Estimates, from a fitted model

# ML-estimated forbidden gap [eV]; ML-estimated mean atomic volume [Å³]
LaAgSe2 1.74 25.7
Ba3Li6Hf2Sn3S16 2.56 22.3
Al0.5Cd0.5Sb0.45Te0.55 1.80 30.8
BiAgOS0.2Se0.8 1.03 18.89
MgTiZn3Se6 1.48 23.0
P-1 InP2H5BBrO9 5.07 11.60
KSmSiSe4 (P21, #4) 2.60 28.3
RbHo2Ag3S5 2.36 23.0